Estimates for ideal, clean interfaces

orthorhombic VB(001)/orthorhombic SrCaSi(001) interface / surrogate r²SCAN+rVV10 (remark: this method failed a lab check: work of separation) / work of separation 1.97 J/m²
R-3m LiCoO2(10-14) on Fd-3m MgAl2O4(100) / surrogate r²SCAN+rVV10 / work of separation 2.06 J/m²
cubic YZn(100)/cubic GaP(100) interface / surrogate r²SCAN+rVV10 (remark: this method failed a lab check: work of separation) / work of separation 3.41 J/m²
P42/mnm RuO2(110) on R-3m Ba3Nb2O8(01-12) / surrogate r²SCAN+rVV10 (remark: this method failed a lab check: work of separation) / work of separation 1.27 J/m²
D03 LaMg3(100)/fcc Cu(111) interface / surrogate r²SCAN+rVV10 / work of separation 2.28 J/m²
Cu3Au-type PaIr3(111)/cubic SrMg(100) interface / surrogate r²SCAN+rVV10 / work of separation 2.94 J/m²
Fm-3m Pt(111) on I-42d CuGaS2(103) / surrogate r²SCAN+rVV10 (remark: this method failed a lab check: work of separation) / work of separation 2.03 J/m²
orthorhombic Pd3B(110)/cubic ScPt(110) interface / surrogate r²SCAN+rVV10 / work of separation 3.14 J/m²
hexagonal CaAgAs(10-10)/orthorhombic K2PtS2(011) interface / surrogate r²SCAN+rVV10 / work of separation 0.66 J/m²
tetragonal Ta2Ni(101)/fcc Al(111) interface / surrogate r²SCAN+rVV10 / work of separation 4.53 J/m²
Td-TaIrTe4(001)/cubic YbHg(100) interface / surrogate r²SCAN+rVV10 / work of separation 1.52 J/m²
hexagonal Tm(10-11)/body-centered tetragonal In(101) interface / surrogate r²SCAN+rVV10 / work of separation 2.32 J/m²
orthorhombic Cu3Sn(001)/hexagonal SrCuAs(10-12) interface / surrogate r²SCAN+rVV10 (remark: this method failed a lab check: work of separation) / work of separation 1.33 J/m²
Pnma Ba3GeO(010) on Fm-3m CdO(100) / surrogate r²SCAN+rVV10 / work of separation 1.05 J/m²
R-3m NaLuS2(0001) on P-3m1 Tm2O2S(0001) / surrogate r²SCAN+rVV10 / work of separation 0.55 J/m²
monoclinic Nb2Se(001)/tetragonal KInTe2(110) interface / surrogate r²SCAN+rVV10 (remark: this method failed a lab check: work of separation) / work of separation 0.68 J/m²
MoSi2-type TaNi2(001)/orthorhombic Pb3O4(100) interface / surrogate r²SCAN+rVV10 (remark: this method failed a lab check: work of separation) / work of separation 2.79 J/m²
rutile IrO2(100)/perovskite GdGaO3(001) interface / surrogate r²SCAN+rVV10 (remark: this method failed a lab check: work of separation) / work of separation 3.48 J/m²
cubic ScSb(100)/cubic HoTe(100) interface / surrogate r²SCAN+rVV10 / work of separation 1.39 J/m²
rhombohedral KNdTe2(0001)/rhombohedral Sr2NI(11-20) interface / surrogate r²SCAN+rVV10 / work of separation 0.37 J/m²
V(110) in contact with tugarinovite-structured MoO2(010) / surrogate r²SCAN+rVV10 (remark: this method has passed no lab check, and failed one on pairs that react) / work of separation 4.65 J/m²
Fe(110) in contact with ζ-Fe2N-structured W2C(101) / surrogate r²SCAN+rVV10 (remark: this method has passed no lab check, and failed one on pairs that react) / work of separation 4.69 J/m²
hexagonal BaNiO3(11-20)/rhombohedral Ga2O3(10-11) interface / surrogate r²SCAN+rVV10 / work of separation 0.99 J/m²
Pm-3m TmMg(100) on Cmcm VB(010) / surrogate r²SCAN+rVV10 / work of separation 3.44 J/m²
tetragonal Mn2Au(103)/cubic ScN(100) interface / surrogate r²SCAN+rVV10 (remark: this method failed a lab check: work of separation) / work of separation 1.62 J/m²
cubic CoGa(110)/tetragonal TeO2(110) interface / surrogate r²SCAN+rVV10 (remark: this method failed a lab check: work of separation) / work of separation 0.76 J/m²
Im-3m Mo(110) on Pm-3n V3Sb(100) / surrogate r²SCAN+rVV10 / work of separation 4.3 J/m²
orthorhombic Pd3S(001)/tetragonal TiAlN2(001) [rock salt (100)] interface / surrogate r²SCAN+rVV10 / work of separation 2.24 J/m²
hexagonal WC(10-11)/fcc Co(111) interface / surrogate r²SCAN+rVV10 / work of separation 4.6 J/m²
cubic TmMg(110)/trigonal Ta2C(01-11) interface / surrogate r²SCAN+rVV10 / work of separation 2.86 J/m²
tetragonal CoPt(100)/monoclinic CuAl(11-2) interface / surrogate r²SCAN+rVV10 / work of separation 4.01 J/m²
Pm-3n V3Ge(100) on Pm-3m VRh3(100) / surrogate r²SCAN+rVV10 / work of separation 4.73 J/m²